Formula; Theory; Remark; Predicted Tauc band gap [eV]
glassy GeAsTe (atomic ratio Ge:As:Te = 14:68:18); ML-r2SCAN with HSE06's shift; "a learned potential made the glass; this method failed a lab check"; 0.66
glassy Ge–Si–B–P–O (12.9 at.% Ge, 10.5 at.% Si, 6.8 at.% B, 3.7 at.% P and 66.2 at.% O); ML-r2SCAN with HSE06's shift; "a learned potential made the glass; this method failed a lab check"; 5.71
glassy Zr–Hf–O–N (20.1 at.% Zr, 16.4 at.% Hf, 44.4 at.% O and 19 at.% N); ML-r2SCAN with HSE06's shift; "a learned potential made the glass; this method failed a lab check"; 3.44
glassy Si–K–B–O (19.8 at.% Si, 15.2 at.% K, 7.2 at.% B and 57.9 at.% O); ML-r2SCAN with HSE06's shift; "a learned potential made the glass; this method failed a lab check"; 6.14